Estimated by a model fitted to DFT

ML-predicted r2SCAN gives Au_int, q = +1 in ZrO2 (monoclinic) a migration energy of 2.09 eV.

ML-estimated HSE06 gives Mn atom at an interstitial site [+3] in GeO2 (rutile) a kinetic barrier to long-range diffusion of 0.85 eV.

surrogate HSE06 gives interstitial Co next to interstitial Li in wurtzite GaN a pair binding energy at total charge 0 of -0.18 eV.

ML-predicted r2SCAN gives vacancy-mediated Nb diffusion in SiC (F-43m) (3C, on Si's site, paired with a vacancy of Si, charge +1) a hopping barrier for long-range diffusion of 6.01 eV.